Rough figures, taken from calculations and perturbed at random

Crystal; Case; Method; Remark; Transition level above valence band (+7/+5) [eV]
baddeleyite (ZrO2); C_O–N_O; approximate HSE; "C_O–N_O(+7) may not be converged; a level of C_O–N_O may be missing"; 0.26